Properties predicted by machine learning for materials that may not exist (not calculations):

Sc₃InN(110) [Pm3̄m]/barium magnesium fluoride (010) [Cmc2₁] interface | ML-r2SCAN+rVV10 with HSE06 band edges (remark: this method failed a lab check) | Schottky barrier to the conduction band 1.3 eV
P21/c Pt5Se4(001) on F-43m ScPdSb(110) | ML-r2SCAN+rVV10 with HSE06 band edges (remark: this method failed a lab check) | Schottky barrier to the conduction band 0.5 eV
P63/mmc Zr(0001) on R-3m NaYS2(10-14) | ML-r2SCAN+rVV10 with HSE06 band edges (remark: this method failed a lab check) | Schottky barrier to the conduction band 0.3 eV
Fd-3m PrPt2(111) on R-3m Al4C3(0001) | ML-r2SCAN+rVV10 with HSE06 band edges (remark: this method failed a lab check; 4f levels left out) | Schottky barrier to the conduction band 0.8 eV
Cu₂SnTe₃(010) [Imm2]/AgScSe₂(101̄2) [P3̄m1] interface | ML-r2SCAN+rVV10 with HSE06 band edges (remark: this method failed a lab check) | Schottky barrier to the conduction band 0.8 eV
P42/mnm CrO2(110) on P21/c BaO2H2(001) | ML-r2SCAN+rVV10 with HSE06 band edges (remark: this method failed a lab check) | Schottky barrier to the conduction band 4.7 eV
Zr₂Ni(101) [I4/mcm]/SrNiF₆(112̄0) [R3̄m] interface | ML-r2SCAN+rVV10 with HSE06 band edges (remark: this method failed a lab check) | Schottky barrier to the conduction band 0.4 eV
LiPd(101̄0) [P6̄m2]/boron nitride (0001) [P6₃/mmc] interface | ML-r2SCAN+rVV10 with HSE06 band edges (remark: this method failed a lab check) | Schottky barrier to the conduction band 2.3 eV
Ta₂AlC(0001) [P6₃/mmc]/zinc oxide (112̄0) [P6₃mc] interface | ML-r2SCAN+rVV10 with HSE06 band edges (remark: this method failed a lab check) | Schottky barrier to the conduction band -0.1 eV
osmium(101̄1) [P6₃/mmc]/silver hexafluorotantalate (001) [P4₂/mcm] interface | ML-r2SCAN+rVV10 with HSE06 band edges (remark: this method failed a lab check) | Schottky barrier to the conduction band 2.4 eV
Fm-3m Pt(100) on R-3m Bi2GeTe4(0001) | ML-r2SCAN+rVV10 with HSE06 band edges (remark: this method failed a lab check) | Schottky barrier to the conduction band -0.2 eV
Pm-3m Pd3Sn(110) on P-4m2 Si3Ge(112) [diamond structure (110)], fit 3 | ML-r2SCAN+rVV10 with HSE06 band edges (remark: this method failed a lab check) | Schottky barrier to the conduction band 0.6 eV
P63/mmc PdTe(10-11) on R-3m B(10-11) | ML-r2SCAN+rVV10 with HSE06 band edges (remark: this method failed a lab check) | Schottky barrier to the conduction band 1.8 eV
Im-3m K(110) on R-3m SrZrN2(10-14), fit 2 | ML-r2SCAN+rVV10 with HSE06 band edges (remark: this method failed a lab check) | Schottky barrier to the conduction band -0.2 eV
Y₃Ge₅(010) [Fdd2]/indium nitride (112̄0) [P6₃mc] interface | ML-r2SCAN+rVV10 with HSE06 band edges (remark: this method failed a lab check) | Schottky barrier to the conduction band -0.8 eV
P63/mmc Be(0001) on P4/nmm BiOF(001) | ML-r2SCAN+rVV10 with HSE06 band edges (remark: this method failed a lab check) | Schottky barrier to the conduction band 0.6 eV